Estimated by a model fitted to DFT

1. MgO, As interstitial [+1], rock-salt: ML-predicted r2SCAN hopping barrier for long-range diffusion 1.08 eV